ML estimates for materials that may not exist (not simulated directly).

Compound & Space group & Case & Theory & Conduction band minimum below the vacuum level [eV] \\
\hline
Ca$_5$GeP$_2$ & P2$_1$/c & (001) slab, from the bulk band edges & ML-HSE06 hybrid DFT & 1.93 \\